A fitted model's guesses for known or invented materials (not first-principles results).

NiAs deposited on 3C-SiC(110) was studied in ML-r2SCAN with HSE06 band edges (remark: this method failed a lab check), where its Schottky barrier height for holes equals 1.61 eV.
Within ML-r2SCAN meta-GGA, BaGa3In in I4mm, #107 is found to have a lowest volume plasmon energy Ep of 11.5 eV.
YPdAu in Cmcm, #63 was studied in ML-r2SCAN meta-GGA, where its average interband dielectric loss factor ε″ over the 800–2500 nm band equals 28.1.
Within ML-r2SCAN meta-GGA, ScHf4N4 in I4/m, #87 is found to have a K/μ of 1.60.